To the reader: each result here is what a machine-learned model estimates the named functional would give, not a calculation or measurement. Some random noise has been added.

Checked the surrogate r2SCAN segregation energy (energy change on moving the dopant from inside the semiconductor to its most stable interface site) for the NiSi2/SiGe(001) interface with In substituting for Si (remark: an idealized interface) and got -0.6 eV.
The surrogate r2SCAN value of the interfacial segregation energy (energy at the preferred interface site, taking the semiconductor interior as zero) for the Ni_i defect in the interfacial region of PtIn2/Si(001) (remark: an idealized interface) is -1.01 eV.
System: the Ga-on-Si substitution sitting between the Rh2Si film and the Si(111) surface (remark: an idealized interface); functional: surrogate r2SCAN; energy of segregation (dopant at the optimal interface site minus dopant in the semiconductor): -0.69 eV.
What does surrogate r2SCAN give for the segregation energy of the P_Ge substitutional defect at the interface that Ge(111) forms with ScAs (rock salt) (remark: an idealized interface)? -0.8 eV.
Result for the ZrGe/SiGe(001) interface with substitutional Zn on the Si site (remark: an idealized interface), surrogate r2SCAN level, best-site segregation energy (interface minus semiconductor interior): -1.2 eV.
With surrogate r2SCAN, the segregation energy (negative when the best interface site is more stable than a site inside the semiconductor) for a substitutional Al atom sitting between the RhGe (MnP type) film and the SiGe(110) surface (remark: an idealized interface) is about -0.9 eV.
Density functional theory with surrogate r2SCAN puts the interface segregation energy for amorphous Ga2O3 on Si3Ge(001) with an extra Mn atom between lattice sites at the interface (remark: an idealized interface; a learned potential made the glass) at -0.4 eV.
Entry for Zr at an interstitial site at the IrO2/Si(110) interface (remark: an idealized interface): surrogate r2SCAN energy of segregation (dopant at the optimal interface site minus dopant in the semiconductor) = -3.47 eV.
The surrogate r2SCAN data give the best-site segregation energy for the Mo3Si (A15)/Ge(001) interface with Sb on a host lattice site (remark: an idealized interface) as -0.88 eV.
Property: segregation energy; system: a single Pt interstitial at the interface that Ge(110) forms with Ni3Ge (remark: an idealized interface); surrogate r2SCAN value: -2.7 eV.
Based on surrogate r2SCAN, the segregation energy (final minus initial energy as the dopant leaves the semiconductor interior for the best interface site) for Zn on a host lattice site in the interfacial region of amorphous La2O3/Ge(001) (remark: an idealized interface; a learned potential made the glass) is estimated at -0.8 eV.
